Task: estimate the ML-r²SCAN+rVV10 with HSE06 band edges result for monolayer arsenene on Bi(0001) (remark: this method failed a lab check).
Answer: Φ_Bn 0.52 eV

Q: What does ML-DFT-r2SCAN give for Mn in Cu at 500 K?
A: The ΔG_seg at grain boundaries is -0.24 eV.

Task: estimate the ML-r²SCAN+rVV10 result for amorphous Nb0.33Ag0.21Ge0.37Se0.09 (remark: a learned potential made the glass).
Answer: Young's modulus 86 GPa

Task: estimate the ML-r²SCAN+rVV10 result for amorphous Zn0.88K0.12O0.94 (remark: a learned potential made the glass).
Answer: Young's modulus 71 GPa

Task: estimate the ML-HSE06 with spin–orbit coupling result for the junction between In0.125Ga0.875As0.6875P0.3125 and GaP (substrate: GaAs(001)) (remark: this method failed a lab check).
Answer: conduction band offset E_c(second layer) − E_c(first layer) -0.02 eV

Task: estimate the ML-DFT-r2SCAN result for hexagonal Ca2S (P63/mmc, No. 194).
Answer: modulus of rigidity (G) 16.2 GPa

Q: What does ML-DFT-HSE06 give for rhombohedral KLaTeSe (R3m, No. 160)?
A: The predicted band gap E_g is 2.40 eV.

Task: estimate the ML-r²SCAN+rVV10 with HSE06 band edges result for P-62m Pd2Si(10-10) on F-43m NbRuSb(110) (remark: this method failed a lab check).
Answer: Φ_Bn 0.38 eV